Estimated by a model fitted to DFT

Compound	Method	Remark	Work of separation [J/m²]
ScB₂(112̄0) [P6/mmm] on a ThIr₅(101̄0) [P6/mmm] substrate	estimated r²SCAN+rVV10	-	5.4
film of Au(001) on wolframite-structured ZnWO₄(010)	estimated r²SCAN+rVV10	this method failed a lab check: a work of adhesion's change between two substrates	0.6
TiAl(001) [P4/mmm] on a MnAl(001) [P4/mmm] substrate	estimated r²SCAN+rVV10	-	5
Pm-3m ZrIr3(111) on P63/m Ca5P3O12F(0001)	estimated r²SCAN+rVV10	this method failed a lab check: work of separation	1.2